ML estimates for possibly hypothetical materials (not simulated directly).

ML-RPBE run on orthorhombic magnesium silicon nitride (Pna2₁, #33), (100) surface finished: adsorption energy of C by RPBE = 3.65 eV
ML-RPBE run on LiMo4V7 (P4mm), (001) surface finished: adsorption energy of COOH by RPBE = -1.32 eV
ML-r²SCAN run on double perovskite Gd₂ZnTiO₆, (100) surface finished: adsorption energy of F by r2SCAN = 0.29 eV
an ML model of the study of adsorption in HSE06+D4 (starting from r2SCAN's structures) run on tetragonal Sn₄SbTe₃ (I4/mmm, #139), (110) surface finished: adsorption energy of H by HSE06+D4 = 0.27 eV
ML-BEEF-vdW, on RPBE's structures run on trigonal NiReAsO₇ (P3̄, #147), (213̄0) surface finished: adsorption energy of H by BEEF-vdW = -0.12 eV
ML-r²SCAN run on rhombohedral Mo₃Co₃Zn₂ (R3m, #160), (112̄0) surface finished: adsorption energy of F by r2SCAN = -1.60 eV
ML-r²SCAN run on rhombohedral TiNb₃Mn₄ (R3̄m, #166), (101̄1) surface finished: adsorption energy of C by r2SCAN = 0.88 eV
an ML model of the study of adsorption in HSE06 (starting from r2SCAN+rVV10's structures) run on triclinic HfNbBr₄ (P1̄, #2), (102) surface finished: adsorption energy of CO by HSE06 = -0.54 eV
an ML model of the study of adsorption in HSE06+D4 (starting from r2SCAN's structures) run on tetragonal V₈Ru₃Pd (P4/mmm, #123), (102) surface finished: adsorption energy of H by HSE06+D4 = -1.21 eV
ML-r²SCAN run on KPd4Se2 (Cmmm), (010) surface finished: adsorption energy of OOH by r2SCAN = 3.11 eV
ML-r²SCAN run on cubic LiLaMg₂ (F4̄3m, #216), (210) surface finished: adsorption energy of H by r2SCAN = -0.87 eV
ML-r²SCAN run on orthorhombic La₄AlSbN (Cmcm, #63), (011) surface finished: adsorption energy of S by r2SCAN = -3.65 eV
ML-RPBE run on cubic RhTi (Pm3̄m, #221), (110) surface finished: adsorption energy of C by RPBE = 1.61 eV
an ML model of the study of adsorption in HSE06+D4 (starting from r2SCAN's structures) run on tetragonal LiGe₂Al₃ (P4/mmm, #123), (001) surface finished: adsorption energy of O by HSE06+D4 = -0.87 eV
ML-RPBE run on orthorhombic Ca₂₀Ge₁₁ (Cmce, #64), (041) surface finished: adsorption energy of C by RPBE = 2.80 eV
ML-RPBE run on cubic CuTi (Pm3̄m, #221), (110) surface finished: adsorption energy of NH by RPBE = -1.58 eV